{"compound": "Ca6Mn5Sn10Pt5Pb4O50", "space_group": "P21/c", "method": "ML-hybrid DFT (HSE06)", "predicted band gap [eV]": 1.7}
{"compound": "monoclinic NaScTi2O6", "space_group": "C2/c, monoclinic", "method": "ML-hybrid DFT (HSE06)", "predicted band gap [eV]": 5.6}
{"compound": "monoclinic Na2Cd3Co2Ag4GeS10", "space_group": "P21/c, monoclinic", "method": "ML-HSE06+D3", "predicted band gap [eV]": 2.3}
{"compound": "orthorhombic Na(PuF6)F", "space_group": "Imma, orthorhombic", "method": "ML-hybrid DFT (HSE06)", "predicted band gap [eV]": 3.3}
{"compound": "tetragonal CaMnGe", "space_group": "P4/nmm, tetragonal", "method": "ML-hybrid DFT (HSE06)", "predicted band gap [eV]": 0.4}
{"compound": "hexagonal Mg3I2Br4", "space_group": "P-6, hexagonal", "method": "ML-hybrid DFT (HSE06)", "predicted band gap [eV]": 4.6}
{"compound": "tetragonal CaMgSi (calcium magnesium silicide)", "space_group": "I4/m, tetragonal", "method": "ML-hybrid DFT (HSE06)", "predicted band gap [eV]": 0.2}
{"compound": "monoclinic Ag2TeO3 (silver tellurite)", "space_group": "P21/c, monoclinic", "method": "ML-hybrid DFT (HSE06)", "predicted band gap [eV]": 3.2}
{"compound": "orthorhombic SrPdCrSe3", "space_group": "Cmcm, orthorhombic", "method": "ML-hybrid DFT (HSE06)", "predicted band gap [eV]": 0.0}
{"compound": "tetragonal Ca2BeSb2", "space_group": "I-42d, tetragonal", "method": "ML-hybrid DFT (HSE06)", "predicted band gap [eV]": 0.7}
{"compound": "monoclinic Ba2Pd6GaSi", "space_group": "C2/m, monoclinic", "method": "ML-hybrid DFT (HSE06)", "predicted band gap [eV]": 0.0}
{"compound": "tetragonal LiAgPbSnS4", "space_group": "I-4, tetragonal", "method": "ML-HSE06+D3", "predicted band gap [eV]": 2.1}